Estimated by a model fitted to DFT

Task: estimate the surrogate r2SCAN+rVV10 result for zircon-type ZrSiO4 (100) on tetragonal CdSnAs2 (101).
Answer: work of separation 0.56 J/m2

Q: What does surrogate r2SCAN+rVV10 give for tetragonal VNi3 (001) on kesterite Cu2ZnSnS4 (001) (remark: this method failed a lab check: work of separation)?
A: The work of separation is 2.86 J/m2.

Task: estimate the surrogate r2SCAN+rVV10 result for Cmcm HfGe2(010) on I-42m Ag2ZnSnS4(103) (remark: this method failed a lab check: work of separation).
Answer: work of separation 1.9 J/m2

Task: estimate the surrogate r2SCAN+rVV10 result for monoclinic Ga2O3 (100) on cubic ZnFe2O4 (100).
Answer: work of separation 1.36 J/m2